{"formula": "Na2ScSbSe4", "sg": "R-3m", "case": "(10-14) surface", "xc": "ML-r2SCAN+rVV10", "ionization potential [eV]": 4.56}
{"formula": "(101)-oriented Ba2WO5 surface", "sg": "Pnma, No. 62", "xc": "ML-r2SCAN meta-GGA", "ionization potential [eV]": 4.72}